Rough figures, taken from calculations and perturbed at random

{"formula": "HfO2", "sg": "Pca21", "case": "C on O's site next to Mg on Hf's site", "xc": "approximate HSE06", "remark": "the host may rearrange around Mg_Hf(0)", "association energy for neutral pair from neutral constituents (energy released on pairing) [eV]": 5.49}
{"formula": "Si", "sg": "Fd-3m", "case": "vanadium migration by the interstitial mechanism, diamond-cubic, charge +2, unpaired electrons: 3", "xc": "approximate HSE06", "E_m (3D) [eV]": 1.07}
{"formula": "bixbyite In2O3", "case": "H–O defect pair (H_{i}–O_{i})", "xc": "approximate HSE06", "association energy for n-type limit, E_F = E_c (energy released on pairing) [eV]": 1.18}
{"formula": "rutile SnO2", "sg": "P42/mnm", "case": "Al on Sn's site next to Sb on Sn's site", "xc": "approximate HSE06", "association energy for (Al_{Sn}–Sb_{Sn})^0 formed from Al_{Sn}^- + Sb_{Sn}^+ (energy released on pairing) [eV]": 0.51}
{"formula": "monoclinic Ga2O3", "case": "O–O defect pair (O_{i}–O_{i})", "xc": "approximate HSE06", "association energy for (O_{i}–O_{i})^2- formed from O_{i}^2- + O_{i}^0 (energy released on pairing) [eV]": 1.23}
{"formula": "ZnO", "sg": "P63mc", "case": "S migration by the interstitial mechanism, wurtzite, charge 0", "xc": "approximate r2SCAN", "E_m (3D) [eV]": 0.94}
{"formula": "zinc blende AlAs", "case": "Be–C defect pair (Be_{Al}–C_{As})", "xc": "approximate HSE06", "remark": "Be_Al–C_As(0) may not be converged", "association energy for neutral pair from neutral constituents (energy released on pairing) [eV]": -0.13}
{"formula": "Mo1 S2", "sg": "P63/mmc", "case": "O hopping between interstitial positions, bulk 2H, q = 0", "xc": "approximate HSE06", "E_m in the (0 0 1) plane [eV]": 1.55}
{"formula": "B1 N1", "sg": "F-43m", "case": "As hopping between interstitial positions, zinc-blende, q = +5", "xc": "approximate r2SCAN", "remark": "In r2SCAN a form with the displaced host atom further from the guest, or the host further rearranged, lies up to 1.0 eV below the lowest compact form", "E_m (3D) [eV]": 7.8}
{"formula": "baddeleyite (ZrO2)", "case": "Ca–Cl defect pair (Ca_{Zr}–Cl_{O})", "xc": "approximate HSE06", "E(−/2−) - E_VBM [eV]": 5.17}
{"formula": "Ga1 In1 O4 Zn1", "sg": "P2/m", "case": "Sn–vacancy defect pair (Sn_{In}–Va_{Zn}), an ordered alloy", "xc": "approximate HSE06", "remark": "the host may rearrange around Sn_In–v_Zn(+1); Sn_In–v_Zn can rearrange into a lower defect; the host may rearrange around v_Zn(+1); a lower state of v_Zn(+1) may be missing", "association energy for p-type limit, E_F = E_v (energy released on pairing) [eV]": -1.41}
{"formula": "AlN", "sg": "P63mc", "case": "Y migration by the vacancy mechanism, wurtzite, on Al's site, paired with a vacancy of Al, charge -3", "xc": "approximate r2SCAN", "E_m in the (0 0 1) plane [eV]": 2.49}